Within ML-r²SCAN+rVV10, Ca5SrTe6 (C2/m) is found to have a vibrational free energy (100 K) of 15.7 meV/atom.
Within ML-PBE0, MnGaAcSrO6 (P4/nmm) is found to have an estimated band gap with spin-orbit coupling of 3.19 eV.